# Approximate values from a learned model for possibly hypothetical materials

Calculations on YMg6In3Cu2Se12 (P-4) with ML-r²SCAN+rVV10 yield a shear modulus of 14 GPa.
Calculations on monoclinic Ag2Br5Mn (C2/c, No. 15) with ML-r²SCAN+U yield a shear modulus of 9 GPa.
Calculations on orthorhombic AlHf6Mo5N8 (Pnma, No. 62) with ML-DFT-r2SCAN yield a shear modulus of 170 GPa.
Calculations on LiYSiO4 (Pnma) with ML-DFT-r2SCAN yield a shear modulus of 53 GPa.